Machine-learning estimates, not calculations

Crystal & System & Theory & Remark & Result \\
\hline
monoclinic HfO2 & single O interstitial immediately neighbouring an extra Hf atom between lattice sites & surrogate HSE06 & shallow levels aren't counted & energy of the 0/-1 transition above the valence band top 5 eV \\
bixbyite In2O3 & Fe_In-Na_i pair & ML-predicted HSE06 & shallow levels aren't counted & transition level above valence band (+2/+1) 0.19 eV \\